Estimates, from a fitted model

Slide 4: Co₀.₄Cr₀.₆P at a glance
ML-estimated thermal conductivity: 0.115 W/(cm K)